Estimates from a network trained on simulations for real and hypothetical materials (not first-principles results)

With an ML model of the study of adsorption in HSE06 (starting from r2SCAN's structures), we obtain for Sr2Sc3Co5 (101) (Ibam) an adsorption energy of CO by HSE06 of -2.3 eV.